PbZrO3/Y0.5Bi0.5ScO3 on Sr0.5Pb0.5Hf0.5Sn0.5O3(001); an ML model of a dielectric-dependent hybrid + spin-orbit coupling (remark: this method failed a lab check); hole barrier from the first layer into the second: 0.08 eV
SrSnO3/BiSc0.25In0.75O3 heterostructure on SrZr0.75Hf0.25O3(001); an ML model of a dielectric-dependent hybrid + spin-orbit coupling (remark: this method failed a lab check); hole barrier from the first layer into the second: -1.32 eV
β-AlGaO3/β-Al0.75In0.5Ga0.75O3 heterostructure on β-Al0.25Ga1.75O3(001); an ML model of a dielectric-dependent hybrid + spin-orbit coupling (remark: this method failed a lab check); hole barrier from the first layer into the second: -0.28 eV
La0.5Bi0.5ScO3/LaScO3 heterostructure on KTaO3(001); an ML model of a dielectric-dependent hybrid + spin-orbit coupling (remark: this method failed a lab check); hole barrier from the first layer into the second: 0.85 eV
La0.5Y0.5ScO3/NaTa0.5Sb0.5O3 heterostructure on GdScO3(001); an ML model of a dielectric-dependent hybrid + spin-orbit coupling (remark: this method failed a lab check); hole barrier from the first layer into the second: 0.47 eV
β-Al1.5In0.5O3/β-Al0.5Ga1.5O3 heterostructure on β-Ga2O3(−201); an ML model of a dielectric-dependent hybrid + spin-orbit coupling (remark: this method failed a lab check); hole barrier from the first layer into the second: -0.03 eV
Sr0.5Pb0.5ZrO3/Ba0.5Sr0.5Zr0.25Hf0.75O3 heterostructure on BaSnO3(001); an ML model of a dielectric-dependent hybrid + spin-orbit coupling (remark: this method failed a lab check); hole barrier from the first layer into the second: 1.22 eV
β-Al0.5In0.5GaO3/β-Al1.25Ga0.75O3 heterostructure on β-Al0.75In0.25GaO3(001); an ML model of a dielectric-dependent hybrid + spin-orbit coupling (remark: this method failed a lab check); hole barrier from the first layer into the second: 0.45 eV
K0.5Na0.5NbO3/PbTi0.5Ge0.5O3 heterostructure on SrSnO3(001); an ML model of a dielectric-dependent hybrid + spin-orbit coupling (remark: this method failed a lab check); hole barrier from the first layer into the second: -0.74 eV
PbTi0.25Ge0.75O3/Y0.5Bi0.5Al0.25Sc0.75O3 on PbTiO3(001); an ML model of a dielectric-dependent hybrid + spin-orbit coupling (remark: this method failed a lab check); hole barrier from the first layer into the second: -0.17 eV
β-Al0.25Ga1.75O3/β-Ga2O3 on β-Al0.75Ga1.25O3(001); an ML model of a dielectric-dependent hybrid + spin-orbit coupling (remark: this method failed a lab check); hole barrier from the first layer into the second: -0.01 eV
β-Al1.5In0.5O3/β-Al0.75In0.25GaO3 heterostructure on β-Ga2O3(−201); an ML model of a dielectric-dependent hybrid + spin-orbit coupling (remark: this method failed a lab check); hole barrier from the first layer into the second: -0.10 eV
β-Al0.75In0.5Ga0.75O3/β-Al1.25In0.5Ga0.25O3 heterostructure on β-Al0.25In0.25Ga1.5O3(001); an ML model of a dielectric-dependent hybrid + spin-orbit coupling (remark: this method failed a lab check); hole barrier from the first layer into the second: 0.22 eV
KTa0.5Nb0.5O3/K0.5Ag0.5NbO3 heterostructure on Ba0.5Pb0.5TiO3(001); an ML model of a dielectric-dependent hybrid + spin-orbit coupling (remark: this method failed a lab check); hole barrier from the first layer into the second: -0.43 eV
β-Al0.75In0.25GaO3/β-Al0.25In0.5Ga1.25O3 heterostructure on β-Al1.5In0.5O3(−201); an ML model of a dielectric-dependent hybrid + spin-orbit coupling (remark: this method failed a lab check); hole barrier from the first layer into the second: -0.34 eV
K0.5Na0.5NbO3/AgNbO3 on SrTiO3(001); an ML model of a dielectric-dependent hybrid + spin-orbit coupling (remark: this method failed a lab check); hole barrier from the first layer into the second: -0.88 eV